Q: What does ML-r2SCAN give for the HfO$_{2}$–Pt$_{3}$Ba interface (remark: a learned potential made the glass; this method failed a lab check)?
A: The effective work function is 3.77 eV.

Task: estimate the ML-r2SCAN result for the Al$_{2}$O$_{3}$–crystalline Ti$_{3}$AlC$_{4}$ interface, with 4.5 O/nm² at the interface (remark: a learned potential made the glass; this method failed a lab check).
Answer: effective work function 3.66 eV

Q: What does ML-r2SCAN give for the HfO$_{2}$–crystalline Zr$_{3}$AlC$_{4}$ interface, with 4.5 O/nm² at the interface (remark: a learned potential made the glass; this method failed a lab check)?
A: The effective work function is 3.55 eV.

Task: estimate the ML-r2SCAN result for the SiO$_{2}$–crystalline Mo$_{3}$AlC$_{4}$ interface (remark: a learned potential made the glass; this method failed a lab check).
Answer: effective work function 4.04 eV

Task: estimate the ML-r2SCAN result for the HfSiO$_{4}$–crystalline NbMo interface, with 7 O/nm² at the interface (remark: a learned potential made the glass; this method failed a lab check).
Answer: effective work function 4.58 eV

Task: estimate the ML-r2SCAN result for the HfSiO$_{4}$–largely disordered BiTi interface, with 7 O/nm² at the interface (remark: a learned potential made the glass; this method failed a lab check).
Answer: effective work function 4.44 eV

Q: What does ML-r2SCAN give for the HfO$_{2}$–Co$_{3}$Si interface, with 4.5 O/nm² at the interface (remark: a learned potential made the glass; this method failed a lab check)?
A: The effective work function is 4.87 eV.

Task: estimate the ML-r2SCAN result for TiSr on amorphous Al2O3 (remark: a learned potential made the glass; this method failed a lab check).
Answer: effective work function 3.26 eV

Task: estimate the ML-r2SCAN result for the HfO$_{2}$–crystalline Si$_{3}$HfC$_{4}$ interface, with 4.5 O/nm² at the interface (remark: a learned potential made the glass; this method failed a lab check).
Answer: effective work function 3.79 eV

Q: What does ML-r2SCAN give for the Al$_{2}$O$_{3}$–Mo$_{3}$Sn interface (remark: a learned potential made the glass; this method failed a lab check)?
A: The effective work function is 4.22 eV.

Task: estimate the ML-r2SCAN result for the Al$_{2}$O$_{3}$–crystalline NiN interface (remark: a learned potential made the glass; this method failed a lab check).
Answer: effective work function 4.39 eV

Task: estimate the ML-r2SCAN result for the ZrO$_{2}$–Cr$_{3}$Ru interface (remark: a learned potential made the glass; this method failed a lab check).
Answer: effective work function 4.17 eV

Task: estimate the ML-r2SCAN result for the SiO$_{2}$–Bi$_{3}$Co interface (remark: a learned potential made the glass; this method failed a lab check).
Answer: effective work function 4.03 eV

Q: What does ML-r2SCAN give for the HfSiO$_{4}$–AgMn interface (remark: a learned potential made the glass; this method failed a lab check)?
A: The effective work function is 4.14 eV.

Q: What does ML-r2SCAN give for the HfO$_{2}$–V$_{3}$Os interface, with 4.5 O/nm² at the interface (remark: a learned potential made the glass; this method failed a lab check)?
A: The effective work function is 4.13 eV.

Q: What does ML-r2SCAN give for the Al$_{2}$O$_{3}$–crystalline RuAlN$_{2}$ interface, with 2 O/nm² at the interface (remark: a learned potential made the glass; this method failed a lab check)?
A: The effective work function is 4.42 eV.

Task: estimate the ML-r2SCAN result for the HfO$_{2}$–Be$_{3}$Pt interface, with 4.5 O/nm² at the interface (remark: a learned potential made the glass; this method failed a lab check).
Answer: effective work function 3.76 eV

Task: estimate the ML-r2SCAN result for largely disordered Tl3Ni on amorphous HfO2 (remark: a learned potential made the glass; this method failed a lab check).
Answer: effective work function 3.91 eV

Task: estimate the ML-r2SCAN result for the Al$_{2}$O$_{3}$–Sb$_{3}$V interface (remark: a learned potential made the glass; this method failed a lab check).
Answer: effective work function 4.62 eV

Task: estimate the ML-r2SCAN result for the Al$_{2}$O$_{3}$–CdTc interface, with 7 O/nm² at the interface (remark: a learned potential made the glass; this method failed a lab check).
Answer: effective work function 5.00 eV

Task: estimate the ML-r2SCAN result for AlBe on amorphous HfO2 (remark: a learned potential made the glass; this method failed a lab check).
Answer: effective work function 3.46 eV

Task: estimate the ML-r2SCAN result for the ZrO$_{2}$–crystalline HfWC$_{2}$ interface (remark: a learned potential made the glass; this method failed a lab check).
Answer: effective work function 3.90 eV

Task: estimate the ML-r2SCAN result for the HfO$_{2}$–Ca$_{3}$Pt interface, with 7 O/nm² at the interface (remark: a learned potential made the glass; this method failed a lab check).
Answer: effective work function 3.49 eV

Task: estimate the ML-r2SCAN result for the HfO$_{2}$–crystalline Al$_{3}$YN$_{4}$ interface (remark: a learned potential made the glass; this method failed a lab check).
Answer: effective work function 3.63 eV

Q: What does ML-r2SCAN give for crystalline HfVN2 on amorphous SiO2 (remark: a learned potential made the glass; this method failed a lab check)?
A: The effective work function is 3.28 eV.

Task: estimate the ML-r2SCAN result for the HfSiO$_{4}$–crystalline Nb$_{3}$ZrN$_{4}$ interface (remark: a learned potential made the glass; this method failed a lab check).
Answer: effective work function 4.28 eV

Task: estimate the ML-r2SCAN result for the Al$_{2}$O$_{3}$–AgRu interface (remark: a learned potential made the glass; this method failed a lab check).
Answer: effective work function 4.10 eV

Q: What does ML-r2SCAN give for Tc3Pd on amorphous ZrO2 (remark: a learned potential made the glass; this method failed a lab check)?
A: The effective work function is 4.36 eV.

Q: What does ML-r2SCAN give for crystalline NbRu on amorphous Al2O3 (remark: a learned potential made the glass; this method failed a lab check)?
A: The effective work function is 4.27 eV.

Q: What does ML-r2SCAN give for the ZrO$_{2}$–Fe$_{3}$La interface (remark: a learned potential made the glass; this method failed a lab check)?
A: The effective work function is 3.60 eV.

Task: estimate the ML-r2SCAN result for crystalline CrMo on amorphous Al2O3 (remark: a learned potential made the glass; this method failed a lab check).
Answer: effective work function 4.13 eV

Q: What does ML-r2SCAN give for the Al$_{2}$O$_{3}$–crystalline W$_{3}$HfN$_{4}$ interface, with 4.5 O/nm² at the interface (remark: a learned potential made the glass; this method failed a lab check)?
A: The effective work function is 4.90 eV.